Machine-learning estimates for real and hypothetical materials (not first-principles results):

ML-r2SCAN meta-GGA run on hexagonal GaNb4N2S (P-6m2, hexagonal) finished: daylight through a 10 nm film = 24 %
ML-r2SCAN meta-GGA run on tetragonal Zn2Th (I41/amd, tetragonal) finished: cohesive energy = 3.2 eV/atom
ML-r²SCAN and r²SCAN+rVV10 run on rhombohedral tantalum oxide dichloride (TaOCl2) (R-3m, rhombohedral) finished: highest polar longitudinal frequency = 774 cm-1
ML-r²SCAN+rVV10 with HSE06 band edges run on HfB12(100) [Fm-3m]/LiBr(110) [Fm-3m] stack (remark: this method failed a lab check) finished: hole barrier = 3.5 eV
ML-r2SCAN meta-GGA run on SnSi6C7 (R3) finished: net moment = 0.00 μB per atom
ML-r2SCAN meta-GGA run on tetragonal ScSrGe (I4/mmm, tetragonal) finished: volume = 28 Å³ per atom
ML-r2SCAN meta-GGA run on Zr3Mg3PdGa2 (P-62m) finished: mean sound speed = 3.6 km/s
ML-r2SCAN meta-GGA run on tetragonal GaIn2AgS4 (I-42m, tetragonal), neutral missing In atom (v_In), In-rich conditions finished: unrelaxed formation energy = 2.3 eV
ML-r²SCAN+U shifted to the HSE06 gap run on orthorhombic NiIn2MgBa2O8 (Pmn21, orthorhombic) finished: birefringence at 589 nm = 0.3
ML-r2SCAN meta-GGA run on monoclinic CuMg2F4 (P21/c, monoclinic) finished: hydrostatic bulk modulus = 74 GPa
ML-r2SCAN meta-GGA run on tetragonal ZnMn2Zr12SbP2 (I4mm, tetragonal) finished: elastic constant (C66) = 65 GPa
ML-r²SCAN+U and HSE06 run on trigonal Mo2FeMg3CsAs6O26 (P-3, trigonal) finished: refractive index = 1.7